Estimates for ideal, clean interfaces

ML-r²SCAN+rVV10 run on Lu(10-10) deposited on MgTiO3(01-12) (remark: this method failed a lab check: work of separation) finished: separation work = 2.3 J m-2
ML-r²SCAN+rVV10 run on Ta-terminated CuAl2-structured Ta2B(001) with a Be(0001) overlayer (remark: this method has passed no lab check, and failed one on pairs that react) finished: ideal work of separation (W_sep) = 4.14 J m-2
ML-r²SCAN+rVV10 run on YMg(100) deposited on CaWO4(001) (remark: this method failed a lab check: work of separation) finished: separation work = 3 J m-2
ML-r²SCAN+rVV10 run on C2/m TiO(001) on I41/amd HfSiO4(110) (remark: this method failed a lab check: work of separation) finished: separation work = 1.8 J m-2
ML-r²SCAN+rVV10 run on Cr5B3(101) deposited on Ni(100) finished: separation work = 5.18 J m-2
ML-r²SCAN+rVV10 run on Zr2Se(110) deposited on Ni2Si(100) finished: separation work = 3.9 J m-2
ML-r²SCAN+rVV10 run on trigonal La2O3(0001) deposited on Ca4Sb2O(001) finished: separation work = 0.8 J m-2
ML-r²SCAN+rVV10 run on Ti3AlC2(0001) deposited on OsAl2(101) (remark: this method failed a lab check: work of separation) finished: separation work = 3.81 J m-2
ML-r²SCAN+rVV10 run on Im-3m Cr(100) on Fm-3m K2PtCl6(100) (remark: this method failed a lab check: work of separation) finished: separation work = 1.32 J m-2
ML-r²SCAN+rVV10 run on Pm-3m ZrIr3(100) on P63/mmc WSe2(0001) (remark: this method failed a lab check: work of separation) finished: separation work = 1.58 J m-2
ML-r²SCAN+rVV10 run on Ni3Sn4(001) deposited on Cr(100) finished: separation work = 3.5 J m-2
ML-r²SCAN+rVV10 run on Hf2Si(001) deposited on LaPt2(111) finished: separation work = 3.39 J m-2
ML-r²SCAN+rVV10 run on LuMg(111) deposited on TiIr3(100) finished: separation work = 4.6 J m-2
ML-r²SCAN+rVV10 run on PtSb(10-10) deposited on Ni(111) finished: separation work = 2.4 J m-2
ML-r²SCAN+rVV10 run on Pm-3m LiTl(110) on R-3 Pd20Te7(11-20) finished: separation work = 1.88 J m-2
ML-r²SCAN+rVV10 run on ZnSb2O6(100) deposited on RbCl(100) finished: separation work = 0.41 J m-2